Mo2Mg4O9 in #15; ML-r2SCAN+U; vib. free energy (298 K): 52 meV per atom
CaGa2H8 in #84; ML-r2SCAN meta-GGA; vib. free energy (298 K): 130 meV per atom
Au4Ni4Co5Fe2 in #12; ML-r2SCAN meta-GGA; vib. free energy (298 K): -21 meV per atom
Mg2CuF6 in #144; ML-r2SCAN meta-GGA; vib. free energy (298 K): 29 meV per atom
MoAlBaKO6 in #216; ML-r2SCAN meta-GGA; vib. free energy (298 K): 40 meV per atom
Li3Te in Fm-3m; ML-r2SCAN+rVV10; vib. free energy (298 K): -6 meV per atom
Na4ZnTeO6 in C2; ML-r2SCAN meta-GGA; vib. free energy (298 K): 32 meV per atom
LiIr(HPO3)2 in Cmc21; ML-r2SCAN+U; vib. free energy (298 K): 101 meV per atom
TaN2 in #164; ML-r2SCAN meta-GGA; vib. free energy (298 K): 46 meV per atom
SnCo3Ga7Al3 in #223; ML-r2SCAN meta-GGA; vib. free energy (298 K): -17 meV per atom
Zn2MgCl6 in #59; ML-r2SCAN+rVV10; vib. free energy (298 K): -24 meV per atom
AlLiCs2Cl6 in #166; ML-r2SCAN meta-GGA; vib. free energy (298 K): -31 meV per atom
Rb3Li3Nb2Te2S6 in P1; ML-r2SCAN meta-GGA; vib. free energy (298 K): -27 meV per atom
Tl5ScRbTe2I5 in #5; ML-r2SCAN+rVV10; vib. free energy (298 K): -99 meV per atom
ScGeP in #6; ML-r2SCAN meta-GGA; vib. free energy (298 K): -2 meV per atom
Ba2FeW2Se2O13 in Fm-3; ML-r2SCAN meta-GGA; vib. free energy (298 K): 30 meV per atom